{"formula": "Sr3La6Zn3Ga", "sg": "P4/mmm", "xc": "ML-r2SCAN", "average imaginary part of the interband relative permittivity (800–2500 nm)": 38.8}
{"formula": "tetragonal Ba2MgSe2F2", "sg": "P-4m2, No. 115", "xc": "ML-r2SCAN", "frequency of the uppermost LO branch as q → 0 [cm⁻¹]": 375}
{"formula": "monoclinic Li6AuS4", "sg": "Cm, No. 8", "xc": "ML-r2SCAN", "cohesive energy (E_coh) [eV per atom]": 3.41}
{"formula": "Zr7Co3Ni4Sb7", "sg": "I4/mmm", "xc": "ML-r2SCAN", "volume dependence of the magnetic moment, ∂ln m/∂ln V": 2.89}
{"formula": "monoclinic C7H4O3S", "sg": "P2_1/c, No. 14", "xc": "ML-HSE06", "predicted minimum vertical gap between the valence and conduction bands [eV]": 3.19}
{"formula": "hexagonal W2NiGa3", "sg": "P6_3/mmc, No. 194", "xc": "ML-r2SCAN", "CIE 1976 lightness": 76.2}
{"formula": "rhombohedral ordered LaAl0.5In0.5Sb2", "sg": "R-3m, No. 166", "xc": "ML-r2SCAN+rVV10", "luminous transmittance T_lum for a 10 nm thin film [%]": 23.6}
{"formula": "tetragonal ZnAl2SiAs4", "sg": "I-4, No. 82", "xc": "ML-r2SCAN+rVV10 shifted to the HSE06 gap", "refractive index n (λ = 589 nm)": 3.40}